Estimated by a model fitted to DFT

crystal	symmetry	system	theory	remark	result
diamond (C)	-	aluminum-copper pair (Al$_{\mathrm{C}}$–Cu$_{\mathrm{i}}$)	ML-predicted HSE06	shallow levels aren't counted	trap level E$_{t}$ − E$_{v}$ (-/0) 4.77 eV
GaAs	-	boron-sodium pair (B$_{\mathrm{Ga}}$–Na$_{\mathrm{Ga}}$)	estimated HSE06	shallow levels aren't counted	trap level E$_{t}$ − E$_{v}$ (2-/-) 0.42 eV
beta-Si3N4	P63/m	Y on Si's site next to interstitial O	ML-HSE06	shallow levels aren't counted	trap level E$_{t}$ − E$_{v}$ (2-/-) 3.33 eV
4H-SiC	-	titanium-cobalt pair (Ti$_{\mathrm{Si}}$–Co$_{\mathrm{i}}$)	ML-HSE06	shallow levels aren't counted	trap level E$_{t}$ − E$_{v}$ (0/+) 2.22 eV
baddeleyite (ZrO$_{2}$)	-	germanium-rhenium pair (Ge$_{\mathrm{Zr}}$–Re$_{\mathrm{Zr}}$)	ML-HSE06	shallow levels aren't counted	trap level E$_{t}$ − E$_{v}$ (+/2+) 2.91 eV
α-Al$_{2}$O$_{3}$	R$\bar{3}$c	boron-zirconium pair (B$_{\mathrm{Al}}$–Zr$_{\mathrm{Al}}$)	ML-estimated HSE06	shallow levels aren't counted	trap level E$_{t}$ − E$_{v}$ (+/2+) 0.49 eV
ferroelectric orthorhombic HfO$_{2}$	-	lithium-magnesium pair (Li$_{\mathrm{Hf}}$–Mg$_{\mathrm{Hf}}$)	estimated HSE06	shallow levels aren't counted	trap level E$_{t}$ − E$_{v}$ (-/0) 1.21 eV
diamond cubic Si	Fd-3m	Bi on Si's site next to interstitial vanadium (V, which isn't a vacancy)	ML-HSE06	shallow levels aren't counted	trap level E$_{t}$ − E$_{v}$ (+/2+) 0.57 eV